Estimated by a model fitted to DFT

| Compound | Theory | Remark | Result |
|---|---|---|---|
| tetragonal FePt(101)/fcc Au(110) interface | ML-estimated r2SCAN+rVV10 | - | work per unit area to separate the interface into two free surfaces 2.59 J/m² |
| orthorhombic Li2PdO2(001)/hexagonal LiO(0001) interface | ML-estimated r2SCAN+rVV10 | - | work per unit area to separate the interface into two free surfaces 1.27 J/m² |
| tetragonal SnO2(110)/orthorhombic Ba2ZnAs2(010) interface | ML-estimated r2SCAN+rVV10 | - | work per unit area to separate the interface into two free surfaces 1.3 J/m² |
| I4/mmm TaNi2(001) on Pa-3 MgTe2(100) | ML-estimated r2SCAN+rVV10 | this method failed a lab check: work of separation | work per unit area to separate the interface into two free surfaces 2.1 J/m² |
| trigonal Ni2In3(01-11)/cubic FeRh(100) interface | ML-estimated r2SCAN+rVV10 | - | work per unit area to separate the interface into two free surfaces 3.58 J/m² |
| CoAl(110) on CeO2(110) (fluorite structure) | ML-estimated r2SCAN+rVV10 | this method failed a lab check: a work of adhesion's change between two substrates | reversible work per unit area to separate the interface into two free surfaces 1.56 J/m² |
| bcc Ta(110)/hexagonal Hf5Si3(0001) interface | ML-estimated r2SCAN+rVV10 | - | work per unit area to separate the interface into two free surfaces 4.19 J/m² |
| cubic YNiBi(100)/half-Heusler TmNiSb(110) interface | ML-estimated r2SCAN+rVV10 | - | work per unit area to separate the interface into two free surfaces 2.07 J/m² |
| orthorhombic Ca2SiO4(110)/hexagonal GaN(10-10) interface | ML-estimated r2SCAN+rVV10 | - | work per unit area to separate the interface into two free surfaces 1.05 J/m² |
| hexagonal Hf2S(0001)/rhombohedral Al4C3(0001) interface | ML-estimated r2SCAN+rVV10 | this method failed a lab check: work of separation | work per unit area to separate the interface into two free surfaces 3.13 J/m² |
| tetragonal TiSb2(101)/hexagonal Ta2AlC(0001) interface | ML-estimated r2SCAN+rVV10 | - | work per unit area to separate the interface into two free surfaces 3.54 J/m² |
| orthorhombic HfSi2(021)/orthorhombic Sr2Ta2O7(010) interface | ML-estimated r2SCAN+rVV10 | this method failed a lab check: work of separation | work per unit area to separate the interface into two free surfaces 0.44 J/m² |
| CuAu(101) on MgWO4(010) (wolframite structure) | ML-estimated r2SCAN+rVV10 | this method failed a lab check: a work of adhesion's change between two substrates | reversible work per unit area to separate the interface into two free surfaces 0.64 J/m² |
| anti-rutile-type Ti2N(110) with a Cu(001) overlayer | ML-estimated r2SCAN+rVV10 | this method has passed no lab check, and failed one on pairs that react | reversible work per unit area to separate the interface into two free surfaces 3.28 J/m² |
| I-42m Cu2HgSiTe4(110) on Fddd Sc2Te3(001) | ML-estimated r2SCAN+rVV10 | - | work per unit area to separate the interface into two free surfaces 0.66 J/m² |
| tetragonal Fe2B(101)/cubic VH2(110) interface | ML-estimated r2SCAN+rVV10 | - | work per unit area to separate the interface into two free surfaces 3.49 J/m² |